Surrogate-model predictions

## Co₂FeGa (100) (Fm3̄m) on a Ga (111) (Cmce) substrate
ML-predicted r2SCAN+rVV10 results
work of separation: 3.33 J/m2

## BiTaO₄ (010) (Pnna) on a LiCoO₂ (0001) (R3̄m) substrate
ML-predicted r2SCAN+rVV10 results
work of separation: 1.55 J/m2

## Co₂Al₉ (101) (P2₁/c) on a Mo₃Si (111) (Pm3̄n) substrate
ML-predicted r2SCAN+rVV10 results
work of separation: 4.32 J/m2

## P42/mnm RuO2(110) on R32 Ni3S2(10-11)
ML-predicted r2SCAN+rVV10 results
work of separation: 1.23 J/m2

## Al₄CO₄ (110) (Cmc2₁) on a P (010) (Cmce) substrate
ML-predicted r2SCAN+rVV10 results
work of separation: 0.23 J/m2

## Mo (110) (Im3̄m) on a Bi₂OS₂ (001) (P4/nmm) substrate
ML-predicted r2SCAN+rVV10 results
remark: this method failed a lab check: work of separation
work of separation: 2.56 J/m2

## Fm-3m TaN(100) on Im-3m V(110)
ML-predicted r2SCAN+rVV10 results
work of separation: 4.07 J/m2

## film of Pd (001) on NaTaO₃ (010)
ML-predicted r2SCAN+rVV10 results
remark: this method failed a lab check: a work of adhesion's change between two substrates
work of separation: 0.79 J/m2

## TiAl (101) (P4/mmm) on a MgF₂ (100) (P4₂/mnm) substrate
ML-predicted r2SCAN+rVV10 results
remark: this method failed a lab check: work of separation
work of separation: 0.5 J/m2

## ZrN (100) (Fm3̄m) on a Li (110) (Im3̄m) substrate
ML-predicted r2SCAN+rVV10 results
work of separation: 1.44 J/m2

## FePd (101) (P4/mmm) on a ZrTe₃ (101̄) (P2₁/m) substrate
ML-predicted r2SCAN+rVV10 results
work of separation: 1.61 J/m2

## GaPO₄ (101̄0) (P3₁21) on a BaNiO₃ (101̄0) (P6₃/mmc) substrate
ML-predicted r2SCAN+rVV10 results
work of separation: 0.48 J/m2

## VN (100) (Fm3̄m) on an YNi₂ (100) (Fd3̄m) substrate
ML-predicted r2SCAN+rVV10 results
work of separation: 2.41 J/m2

## Si₂CN₄ (100) (Aea2) on a ZnWO₄ (010) (P2/c) substrate
ML-predicted r2SCAN+rVV10 results
work of separation: 1.49 J/m2

## ThRh₃ (110) (Pm3̄m) on a Ti (101̄0) (P6₃/mmc) substrate
ML-predicted r2SCAN+rVV10 results
work of separation: 5.69 J/m2

## Cr (100) (Im3̄m) on a GaSb (111)A (F4̄3m) substrate
ML-predicted r2SCAN+rVV10 results
remark: this method failed a lab check: work of separation
work of separation: 2.03 J/m2

## K₂PtCl₄ (001) (P4/mmm) on a CdS (101̄0) (P6₃mc) substrate
ML-predicted r2SCAN+rVV10 results
work of separation: 0.28 J/m2

## Cmcm InVO4(011) on R-3m B6P(0001)
ML-predicted r2SCAN+rVV10 results
work of separation: 2.83 J/m2

## LaCu₂ (0001) (P6/mmm) on a BP (111)A (F4̄3m) substrate
ML-predicted r2SCAN+rVV10 results
remark: this method failed a lab check: work of separation
work of separation: 2.3 J/m2

## Pt(001) on In2O3(01−12) (corundum structure)
ML-predicted r2SCAN+rVV10 results
remark: this method failed a lab check: a work of adhesion's change between two substrates
work of separation: 2.15 J/m2

## Al (111) (Fm3̄m) on a Co₂Si (001) (Pnma) substrate
ML-predicted r2SCAN+rVV10 results
work of separation: 3.68 J/m2

## SrMoO₄ (001) (I4₁/a) on a Si₃N₄ (0001) (P6₃/m) substrate
ML-predicted r2SCAN+rVV10 results
work of separation: 2.15 J/m2

## P-62m TaN(11-20) on P4/mmm MnPd(001)
ML-predicted r2SCAN+rVV10 results
work of separation: 3.31 J/m2

## NiSi₂ (110) (Fm3̄m) on a Li (110) (Im3̄m) substrate
ML-predicted r2SCAN+rVV10 results
work of separation: 2.03 J/m2